ML estimates for real and hypothetical materials (not calculations).

Na2PSeS2 [C2/m] / ML-r²SCAN / average lattice thermal conductivity κL at room temperature without isotope scattering (Boltzmann transport equation, r2SCAN) 1.15 W/m-K
Rb12InB3As8 [C2/c], 300 K / ML-r2SCAN+rVV10 / lattice contribution to thermal conductivity in the isotopically pure limit 0.37 W/m-K
NaGaS2 [P3m1], temperature: 300 / ML-r²SCAN / average lattice thermal conductivity κL at room temperature without isotope scattering (Boltzmann transport equation, r2SCAN) 3.5 W/m-K
Cs7ZnInSb2N2 [C2/c], 300 K / ML-r2SCAN+rVV10 / lattice contribution to thermal conductivity in the isotopically pure limit 0.42 W/m-K
Rb2AlGe4As7 [P21/m], temperature: 300 / ML-r2SCAN+rVV10 / average lattice thermal conductivity κL at room temperature without isotope scattering (Boltzmann transport equation, r2SCAN) 2.22 W/m-K
SrCaTl2Bi2O8 [P21/c], 300 K / ML-r²SCAN / lattice contribution to thermal conductivity in the isotopically pure limit 1.85 W/m-K
Sc3CrO4F4 [Pmn21], 300 K / ML-r²SCAN / lattice contribution to thermal conductivity in the isotopically pure limit 7.1 W/m-K
K4AmTlBrF11 [R3m], 300 K / ML-r²SCAN / lattice contribution to thermal conductivity in the isotopically pure limit 0.59 W/m-K
PbSnSe2 [P21/c], temperature: 300 / ML-r2SCAN+rVV10 / average lattice thermal conductivity κL at room temperature without isotope scattering (Boltzmann transport equation, r2SCAN) 0.98 W/m-K
Ba3SrSnGe [I-42d], at 300 K / ML-r²SCAN / lattice contribution to thermal conductivity in the isotopically pure limit 0.67 W/m-K
MnSn2Se3 [Pnma], at 300 K / ML-r2SCAN+rVV10 / lattice contribution to thermal conductivity in the isotopically pure limit 1.13 W/m-K
Cd3Al2Ge3O12 [Ia-3d], at 300 K / ML-r²SCAN / lattice contribution to thermal conductivity in the isotopically pure limit 4.6 W/m-K
ordered Ca0.5Sr0.5Si2 [Pnma], 300 K / ML-r²SCAN / lattice contribution to thermal conductivity in the isotopically pure limit 1.28 W/m-K
Ba2LaInTe4 [P2/m], at 300 K / ML-r2SCAN+rVV10 / lattice contribution to thermal conductivity in the isotopically pure limit 1.62 W/m-K
Ca2Zn2O2SeS [P21], 300 K / ML-r²SCAN / lattice contribution to thermal conductivity in the isotopically pure limit 3.7 W/m-K
Sr2O(OH)2 [P-3m1], temperature: 300 / ML-r²SCAN / average lattice thermal conductivity κL at room temperature without isotope scattering (Boltzmann transport equation, r2SCAN) 3.4 W/m-K